Estimates from a network trained on simulations

Formula & Symmetry & System & Theory & Remark & Result \\
\hline
junction between Ba$_{0.5}$Ca$_{0.5}$TiO$_{3}$ and PbTiO$_{3}$ on a (001) LaAlO$_{3}$ substrate & - & - & an ML model of a dielectric-dependent hybrid+SOC & this method failed a lab check & valence band offset of Ba$_{0.5}$Ca$_{0.5}$TiO$_{3}$ with respect to PbTiO$_{3}$ -1.17 eV \\
CaMgV$_{2}$O$_{7}$ & P2$_{1}$ & at 300 K & ML-r²SCAN+U & - & lattice thermal conductivity κ$_{pure}$ of isotopically pure material 1.60 W/mK \\
Co2Be3Si & Cccm & (010) surface & ML-r2SCAN & - & electron work function 4.77 eV \\
Ia-3 Lu2O3(110) on Fm-3m ZrO2(110), fit 2 & - & - & ML-r²SCAN+rVV10 & this method failed a lab check & work of separation per unit area 3.41 J/m^2 \\
CaLaAuIn & F$\bar{4}$3m & - & ML-r2SCAN & - & E$_{f}$ -0.72 eV/atom \\
Sr$_{2}$TiO$_{4}$(001) (K2NiF4 type) with a Re(0001) overlayer & - & - & ML-r²SCAN+rVV10 with HSE06 band edges & - & electron injection barrier 0.31 eV \\
Ge4Se9 & Pca21 & Fe on Se's site & ML-DD-RSH-CAM & further charges may be stable & (0/+) level relative to the valence band maximum 1.24 eV \\
SrMg3SnP4 & C2 & - & ML-r2SCAN & - & m$_{h}$ 0.76 m₀ \\
Sr3CrN3 & P63/m & (10-11) surface & ML-r2SCAN & - & electron work function 2.40 eV \\
a-Ta$_{0.7}$La$_{0.3}$O$_{1.34}$N$_{0.57}$ on GaN & - & - & ML-r²SCAN with hybrid band edges & a learned potential made the glass; this method failed a lab check & conduction-edge offset (Ta$_{0.7}$La$_{0.3}$O$_{1.34}$N$_{0.57}$ relative to GaN) 0.88 eV \\
YMg$_{5}$Rh$_{6}$ & Cmmm & paired Rh-on-Y and Y-on-Rh antisites, charge: 0 & ML-r2SCAN & - & close anti-site pair energy 1.46 eV \\
monolayer PtTe2 on TiS2 & - & - & ML-r²SCAN+rVV10 with HSE06 band edges & this method failed a lab check & electron injection barrier 1.03 eV \\
glassy Te$_{45}$Se$_{38}$Ga$_{11}$Sb$_{6}$ & - & - & an ML model of a learned potential & - & dens. 5.23 g cm⁻³ \\
In$_{31}$GaN$_{32}$ & Pm$\bar{3}$m & - & ML-HSEsol & - & estimated E$_{gap}$ 0.75 eV \\
ScIn$_{3}$ contact on GaN(0001) & - & - & ML-r²SCAN with HSE06 band edges & this method failed a lab check & electron injection barrier 0.84 eV \\
(111) MgCo$_{2}$Sb surface & Fm$\bar{3}$m & - & ML-r²SCAN+rVV10 & - & electron work function 3.47 eV \\
ML Bi$_{2}$Te$_{3}$ supported on Ir(111) & - & - & ML-r²SCAN+rVV10 with HSE06 band edges & this method failed a lab check & electron injection barrier -0.59 eV \\
CrMoN$_{4}$ & P$\bar{6}$m2 & - & ML-r2SCAN & - & E$_{f}$ -0.33 eV/atom \\
(11$\bar{2}$2) Hf$_{4}$SiC$_{2}$P surface & P$\bar{6}$m2 & - & ML-r2SCAN & - & E$_{ads}$ of OOH (r2SCAN) 1.41 eV \\
Ti3Pd5 on Ge(111) & - & - & ML-r2SCAN & - & interfacial energy 0.08 J/m^2 \\
amorphous SiO2/HfO2 with an oxide layer of 75% Sc and 25% In & - & - & ML-r2SCAN & a learned potential made the glass; this method failed a lab check; the HfO2 is largely crystalline & ΔV$_{th}$ -0.115 V \\
Sr2ScAlSe5 & Cmc21 & - & ML-r2SCAN & - & ε(0) 13.7 \\
WOs3N2 & P-6m2 & - & ML-r2SCAN & - & ρ(300 K) 13.9 μΩ cm \\
PrEr3S6 & P21/m & (001) surface & ML-r²SCAN+rVV10 & - & surface formation energy 0.97 J/m^2 \\
AgCuCdSiS$_{4}$ & I$\bar{4}$ & substitutional sodium impurity at the cadmium site & ML-r²SCAN with HSE06 band edges & further charges may be stable & (-/0) level relative to the valence band maximum 0.17 eV \\
amorphous Hf70Si20Ba10 oxide & - & - & ML-r²SCAN+rVV10 & a learned potential made the glass & dens. 7.48 g cm⁻³ \\
Ba$_{3}$Sr$_{3}$MoW$_{2}$O$_{15}$ & Pnma & substitutional iodine impurity at the oxygen site & ML-r²SCAN with HSE06 band edges & further charges may be stable & (0/+) level relative to the valence band maximum 3.09 eV \\
Ni7GaGe2 & I4/mmm & Ga migration by the interstitial mechanism, path: the easiest & ML-r²SCAN on a learned potential's paths & - & migration energy barrier 0.87 eV \\
V$_{6}$Ge$_{3}$Mo$_{4}$Pt$_{6}$Rh & P4mm & neutral molybdenum vacancy defect, Mo-rich & ML-r2SCAN & - & formation energy 1.83 eV \\
AgCuHgSiS$_{4}$ & I$\bar{4}$ & antisite mercury on the silver sublattice, in the growth that favours it most & ML-r²SCAN with HSE06 band edges & further charges may be stable & formation energy with the Fermi level at midgap 0.10 eV \\
Hf$_{12}$N$_{13}$ & I4/m & - & ML-r²SCAN, quasi-harmonic to first order & - & average linear CTE at room temperature (r2SCAN) 6.4 10⁻⁶/K \\
Ti3RhB5 & Cmcm & - & ML-r2SCAN & - & estimated E$_{gap}$ 0.00 eV \\